Q: What does ML-r2SCAN+rVV10 with HSE06 band edges give for the Ca(111)–Ta2O5(100) interface?
A: The Schottky barrier to the conduction band is 0.46 eV.